{"formula": "Y2Po3", "sg": "P-1", "xc": "ML-r2SCAN + SOC", "r2SCAN gap with SOC [eV]": 0.24}